* MgS5Y4 [I4/m], sulfur vacancy (Va_{S}) diffusion, path: the easiest: ML-r2SCAN on a learned potential's paths migration barrier 2.14 eV
* C2Nb2Rh (131) surface [C2/c]: ML-r²SCAN work function 4.12 eV
* Ga3O14Si2TaZn3 (10-10) surface [P321], from the bulk band edges: ML-r²SCAN ionization energy 8.19 eV
* Se3Th2 [Cc]: ML-r2SCAN, quasi-harmonic to first order mean linear thermal expansion at 300 K by r2SCAN 11.6 10⁻⁶/K
* B2CsO6Ta [Pmn21], Cu_{i}, in the growth that favours it most: ML-r2SCAN with HSE06 band edges (remark: further charges may be stable) formation energy with Fermi level in mid gap 0.57 eV
* BiSb3Te6 [Cm]: ML-r2SCAN and r2SCAN+rVV10 electronic permittivity 31.4
* CsLuZnTe3 [Cmcm]: ML-r2SCAN and r2SCAN+rVV10 static permittivity 11.3
* amorphous (SiO2)0.488(SrO)0.349(Sc2O3)0.163: ML-r²SCAN (remark: a learned potential made the glass) formation energy -3.30 eV/atom